Estimated by a model fitted to DFT

Calculations on N substituting for O in the first coordination shell of a single Cl interstitial in theta-Al2O3 (space group C2/m) with ML-predicted HSE06 yield a binding energy (positive if they attract) (between neutral defects) of 1.65 eV.
Calculations on a nearest-neighbor pair of a carbon interstitial and carbon on the oxygen site in tetragonal SrTiO3 (space group I4/mcm) with estimated HSE06 (remark: shallow levels aren't counted) yield a ε(+6/+4) referenced to the valence band edge of 2.08 eV.
Calculations on Pt(i) with charge 0 in fluorite CaF2 with ML-predicted HSE06 yield a migration barrier of 1.19 eV.
With surrogate HSE06, we obtain for F on O's site next to interstitial vanadium (V, which isn't a vacancy) in alpha-quartz SiO2 (space group P3221) a binding energy (positive if bound) for (F_{O}-vanadium_{i})^{•••} from F_{O}^{•} + vanadium_{i}^{••} of -1.59 eV.
With ML-HSE06, we obtain for a nearest-neighbor pair of Zn replacing a Ge atom and In replacing a Ge atom in germanium a binding energy (positive if they attract) (In_Ge(-1) + Zn_Ge(-2) → In_Ge–Zn_Ge(-3)) of -0.88 eV.
With surrogate HSE06, we obtain for the nearest-neighbour configuration of a single Mn interstitial and the In_C substitutional defect in 3C-SiC (space group F-43m) a binding energy with the Fermi level at the valence band's top of -0.02 eV.
Calculations on a vacancy on the Ga sublattice paired with Ti occupying one In site at nearest-neighbour distance in crystalline InGaZnO4, with Ga and Zn ordered in rows with ML-predicted HSE06 (remark: shallow levels aren't counted) yield a ε(+3/+2) referenced to the valence band edge of 0.01 eV.
Calculations on Cr atom at an interstitial site, q = 0 in SnO (space group P4/nmm) (tetragonal) with surrogate HSE06 yield a migration barrier of 0.9 eV.
With ML-HSE06, we obtain for the Nb_Hf-Mn_i pair in monoclinic HfO2 (space group P21/c) (remark: shallow levels aren't counted) a transition level above valence band (+5/+4) of 1.17 eV.
With ML-estimated HSE06, we obtain for the 1NN complex of a single Al atom replacing In with the Co interstitial in In0.5Ga0.5As, with In and Ga in alternate (001) planes (the real alloy is mostly random) an energy lowering upon pairing, Al_In(0) + Co_i(+1) → Al_In–Co_i(+1) of 0.05 eV.
Calculations on Sb occupying one Mo site directly beside the Sn-on-Mo substitution in molybdenite (MoS2) (space group P63/mmc) with estimated HSE06 (remark: shallow levels aren't counted) yield a ε(-1/-2) above the valence band maximum of 0.58 eV.
Calculations on one As atom in place of a host Hf atom in the first coordination shell of Y on the Hf sublattice in Hf0.5Zr0.5O2 in hafnia's polar orthorhombic form, with Hf and Zr in alternate (001) planes with ML-predicted HSE06 yield a stabilization energy of the pair in As_Hf(-3) + Y_Hf(-1) → As_Hf–Y_Hf(-4) of -0.21 eV.
With estimated HSE06, we obtain for the Mo_Be-Re_Be complex in bromellite (BeO) a binding energy associated with Mo_Be(-2) + Re_Be(-2) → Mo_Be–Re_Be(-4) of 0.5 eV.
Calculations on the Mn_Al-O_N complex in wurtzite AlN with ML-predicted HSE06 yield a complex binding energy, Mn_Al(-1) + O_N(+1) → Mn_Al–O_N(0) of 1.11 eV.
With ML-estimated HSE06, we obtain for the P_Ga-Sr_Ga pair in zinc-blende GaAs (space group F-43m) a charge-neutral pair binding energy of 1.44 eV.
Calculations on Hf interstitial, q = +4 in cuprite Cu2O with surrogate HSE06 yield a migration barrier of 1.29 eV.
Calculations on the +1 state of mobile interstitial As in WS2 (space group P63/mmc) (bulk 2H) with ML-estimated HSE06 yield a migration barrier of 0.91 eV.
With ML-estimated HSE06, we obtain for As on the B sublattice paired with Fe substituting for B at nearest-neighbour distance in cubic BAs (space group F-43m) a binding energy in the neutral charge state of 1.9 eV.
With ML-estimated HSE06, we obtain for substitutional F on the O site as a nearest neighbour of one Na atom in place of a host Zr atom in monoclinic ZrO2 a binding energy of the neutral pair of 5.76 eV.
Calculations on the H interstitial directly beside the Li_i defect in orthorhombic Si2N2O with ML-estimated HSE06 yield a stabilization energy of the pair in H_i(-1) + Li_i(+1) → H_i–Li_i(0) of 1.7 eV.
With estimated HSE06, we obtain for Se on C's site next to interstitial C in diamond (C) a binding energy for E_F pinned at mid-gap of 4.34 eV.
With ML-predicted HSE06, we obtain for the 1NN complex of the Cr_i defect with the Si vacancy in silicon a reaction energy gain for v_Si(-1) + Cr_i(+1) → v_Si–Cr_i(0) of 2.44 eV.
Calculations on interstitially diffusing P with charge +1 in ZnTe (space group F-43m) (zinc-blende) with ML-r2SCAN yield a migration barrier of 0.52 eV.
With surrogate HSE06, we obtain for the C interstitial in the first coordination shell of the B-on-Ge substitution in zinc-blende SiGe (an ordered alloy) a binding energy at E_F = mid-gap of 0.95 eV.
Calculations on a vacancy left by a missing Ga atom adjacent to the C_O substitutional defect in β-Ga2O3 with ML-estimated HSE06 (remark: shallow levels aren't counted) yield a location of ε(+3/+1) above the valence band edge of 2.51 eV.
Calculations on Mg substituting for Ga paired with Sc substituting for Ga in zinc-blende GaSb with ML-HSE06 yield a binding energy (positive if they attract) (Mg_Ga(-1) + Sc_Ga(0) → Mg_Ga–Sc_Ga(-1)) of 0 eV.
Calculations on the Cl_N-Mg_B complex in c-BN with estimated HSE06 yield a binding energy for Cl_N(0) + Mg_B(-1) → Cl_N–Mg_B(-1) of 1.01 eV.
Calculations on the nearest-neighbour pair of one Ga atom in place of a host Mg atom and an extra C atom between lattice sites in rock-salt MgO with estimated HSE06 (remark: shallow levels aren't counted) yield a transition level above valence band (+1/0) of 3.96 eV.
Calculations on the Mn-on-Hf substitution adjacent to a single Sr atom replacing Si in hafnon (HfSiO4) with surrogate HSE06 (remark: shallow levels aren't counted) yield a charge transition level (-2/-3) below the conduction band minimum of 3.77 eV.
Calculations on Li on La's site next to Sc on Al's site in rhombohedral perovskite LaAlO3 with ML-predicted HSE06 (remark: shallow levels aren't counted) yield a transition level above valence band (0/-1) of 0.83 eV.
Calculations on the Mn interstitial, q = +1 in InP (space group F-43m) (zinc-blende) with surrogate r2SCAN yield an activation energy for migration of 0.63 eV.
With ML-predicted r2SCAN, we obtain for Al-site Sr with an adjacent Al vacancy [-4] in AlAs (zinc-blende) a hopping barrier for long-range diffusion of 2.28 eV.